Within ML-DFT-r2SCAN, Sn₂Fe₅Y₂ [P4/mmm, tetragonal] is found to have a √⟨v_F²⟩ of 3.3 ×10⁵ m/s.
Within ML-DFT-r2SCAN, IrSc₃As₄ [Immm, orthorhombic] is found to have a √⟨v_F²⟩ of 5.3 ×10⁵ m/s.
Within ML-DFT-r2SCAN, Co₆Fe₁₀LaAs₄P₂ [P-6m2, hexagonal] is found to have a √⟨v_F²⟩ of 2.0 ×10⁵ m/s.
Au₇GaNb₆Hf₉ [P4mm, tetragonal] was studied in ML-DFT-r2SCAN, where its √⟨v_F²⟩ equals 3.8 ×10⁵ m/s.